Estimated by a model fitted to DFT

| formula | functional | remark | result |
|---|---|---|---|
| CuGaO2(01-12) (R-3m) deposited on GeTe(100) (Fm-3m) | ML-predicted r2SCAN+rVV10 | - | work of separation per unit area 0.56 J/m2 |
| NiAl(110) in contact with corundum-type In2O3(11−20) | ML-predicted r2SCAN+rVV10 | this method failed a lab check: a work of adhesion's change between two substrates | interface separation energy 1.91 J/m2 |
| I41md TaP(001) on I41md NbAs(101) | ML-predicted r2SCAN+rVV10 | - | work of separation per unit area 4.21 J/m2 |
| Pm-3m TbMg(110) on I4/mmm Sr3Ti2O7(001) | ML-predicted r2SCAN+rVV10 | this method failed a lab check: work of separation | work of separation per unit area 1.45 J/m2 |
| ZrTe(10-10) (P-6m2) deposited on Nb(100) (Im-3m) | ML-predicted r2SCAN+rVV10 | - | work of separation per unit area 1.86 J/m2 |
| Ti5Si4(100) (P41212) deposited on KDyS2(0001) (R-3m) | ML-predicted r2SCAN+rVV10 | this method failed a lab check: work of separation | work of separation per unit area 0.53 J/m2 |
| GeTe(111) (Fm-3m) deposited on Ge(110) (Fd-3m) | ML-predicted r2SCAN+rVV10 | - | work of separation per unit area 0.84 J/m2 |
| TmMg(110) (Pm-3m) deposited on SiO2(10-10) (P3221) | ML-predicted r2SCAN+rVV10 | this method failed a lab check: work of separation | work of separation per unit area 3.52 J/m2 |
| P4/nmm BaZrN2(001) on C2/m BiSe2(100) | ML-predicted r2SCAN+rVV10 | - | work of separation per unit area 1 J/m2 |
| TiGa3(112) (I4/mmm) deposited on HoTl(100) (Pm-3m) | ML-predicted r2SCAN+rVV10 | - | work of separation per unit area 2.66 J/m2 |
| Pm-3m CoGa(110) on P63/mmc PtSb(10-10) | ML-predicted r2SCAN+rVV10 | - | work of separation per unit area 1.82 J/m2 |
| TiB2(10-12) (P6/mmm) deposited on B6As(0001) (R-3m) | ML-predicted r2SCAN+rVV10 | this method failed a lab check: work of separation | work of separation per unit area 3.32 J/m2 |
| Fd-3m TiW(110) [bcc (110)] on Pnma LaGaO3(100) | ML-predicted r2SCAN+rVV10 | this method failed a lab check: work of separation | work of separation per unit area 2.87 J/m2 |
| YSi2(11-20) (P6/mmm) deposited on NbAs(103) (I41md) | ML-predicted r2SCAN+rVV10 | - | work of separation per unit area 1.6 J/m2 |
| P6/mmm YGa2(0001) on I4/mmm La2BiO2(101) | ML-predicted r2SCAN+rVV10 | - | work of separation per unit area 2.12 J/m2 |
| Tl2O(0001) (R-3m) deposited on InF3(0001) (R-3c) | ML-predicted r2SCAN+rVV10 | - | work of separation per unit area 0.39 J/m2 |
| Ca(110) (Fm-3m) deposited on In(001) (I4/mmm) | ML-predicted r2SCAN+rVV10 | - | work of separation per unit area 1.8 J/m2 |
| NbO(100) (Pm-3m) deposited on C(0001) (P63/mmc) | ML-predicted r2SCAN+rVV10 | - | work of separation per unit area 0.71 J/m2 |
| Bi2Te2Se(0001) (R-3m) deposited on Bi2GeTe4(0001) (R-3m) | ML-predicted r2SCAN+rVV10 | - | work of separation per unit area 0.3 J/m2 |
| TaO2(100) (P42/mnm) deposited on K(111) (Im-3m) | ML-predicted r2SCAN+rVV10 | - | work of separation per unit area 1.03 J/m2 |
| Al(110) (Fm-3m) deposited on Cu2O(110) (Pn-3m) | ML-predicted r2SCAN+rVV10 | this method failed a lab check: work of separation | work of separation per unit area 2.55 J/m2 |
| Nb(110) on VB(111) (CrB structure) | ML-predicted r2SCAN+rVV10 | this method has passed no lab check, and failed one on pairs that react | interface separation energy 4.73 J/m2 |
| K2S3(110) (Cmc21) deposited on ZnSiN2(100) (Pna21) | ML-predicted r2SCAN+rVV10 | - | work of separation per unit area 0.69 J/m2 |
| SrF2(111) (Fm-3m) deposited on Sr4As2O(001) (I4/mmm) | ML-predicted r2SCAN+rVV10 | - | work of separation per unit area 0.44 J/m2 |
| P4/mmm TaRu(110) on Fm-3m NbN(100) | ML-predicted r2SCAN+rVV10 | - | work of separation per unit area 3.42 J/m2 |
| P4/mmm MnPt(001) on Pm-3m ScPd3(111) | ML-predicted r2SCAN+rVV10 | - | work of separation per unit area 3.42 J/m2 |
| Al(110) (Fm-3m) deposited on La(0001) (P63/mmc) | ML-predicted r2SCAN+rVV10 | - | work of separation per unit area 2.16 J/m2 |
| AlInN2(010) (Pmc21) [wurtzite (10-10)] deposited on SrBi2Ta2O9(110) (Cmc21) | ML-predicted r2SCAN+rVV10 | - | work of separation per unit area 1.48 J/m2 |
| FePt(101) (P4/mmm) deposited on Fe3Si(100) (Fm-3m) | ML-predicted r2SCAN+rVV10 | - | work of separation per unit area 4.39 J/m2 |
| CuAu(101) (P4/mmm) deposited on SrCaSi(100) (Pnma) | ML-predicted r2SCAN+rVV10 | this method failed a lab check: work of separation | work of separation per unit area 1.69 J/m2 |
| Ta2AlC(0001) (P63/mmc) deposited on LaAsTe(101) (Pnma) | ML-predicted r2SCAN+rVV10 | this method failed a lab check: work of separation | work of separation per unit area 2.05 J/m2 |
| P63/mmc C(0001) on Pm-3m TiRu(100) | ML-predicted r2SCAN+rVV10 | - | work of separation per unit area 2.18 J/m2 |